1. SrCa4Ni4Sn3Ge7 in Pca21, neutral Sr vacancy, Sr-rich: ML-r2SCAN energy of formation 3.25 eV
2. YAu₂ in P6₃/mmc, No. 194, neutral Au vacancy, under gold-rich conditions: ML-r2SCAN energy of formation 1.21 eV
3. NdBi₃S₆ in P2₁/m, No. 11, neutral S vacancy, under sulfur-rich conditions: ML-r²SCAN+rVV10 energy of formation 1.82 eV
4. NdCu₂C₂ in I4/mmm, No. 139, neutral C vacancy, under carbon-rich conditions: ML-r2SCAN energy of formation 1.19 eV
5. MgAuZn2 in I4/mmm, neutral Mg vacancy, Mg-rich: ML-r2SCAN energy of formation 0.31 eV
6. BaY₂Mg₂C₃ in I4/mmm, No. 139, neutral Ba vacancy, under barium-rich conditions: ML-r2SCAN energy of formation 1.89 eV
7. K3LaY2ZnCu2S9 in Cmcm, neutral K vacancy, K-rich: ML-r2SCAN energy of formation 3.90 eV
8. Nb2VS4 in C2/m, neutral S vacancy, S-rich: ML-r²SCAN+rVV10 energy of formation 4.01 eV